| Compound | Symmetry | Case | Functional | Remark | Result |
|---|---|---|---|---|---|
| Be2Sc3Si4 | C2/m, monoclinic | - | ML-PBEsol | - | ρ(300 K) 21 uOhm cm |
| Hg0.6875Zn0.3125Se0.125Te0.875/CdS0.375Te0.625 on CdTe(001) | - | - | ML-HSE06 + spin-orbit coupling | this method failed a lab check | valence band discontinuity ΔEv (positive if higher in Hg0.6875Zn0.3125Se0.125Te0.875) 0.4 eV |
| InCdAsS | R3m, rhombohedral | Sn replacing In (Sn_In) | ML-DD-RSH-CAM | further charges may be stable | (+/0) thermodynamic transition level above the valence band edge 1.1 eV |
| Ba3Sr6Al2Ga4Sb4As8 | P-1 | - | ML-r²SCAN+rVV10 | - | me* 0.4 m_0 |